# Properties predicted by machine learning for materials that may not exist

We ran ML-G0W0 with spin-orbit coupling on Al24Sc7LuN32 [Cmm2, #35] and found that its estimated energy band gap is 4.46 eV.
When SnAlPtIrHf2Li2 [R3m, #160] is calculated with ML-DFT-HSE06, the estimated energy band gap is 1.85 eV.
We ran ML-DFT-HSE06 on Ag4ReY2I4Cl6 [Cc, #9] and found that its estimated energy band gap is 2.33 eV.
When Zn4Mg2Ba3K4Cs2S12 [P-1, #2] is calculated with ML-DFT-HSE06, the estimated energy band gap is 3.59 eV.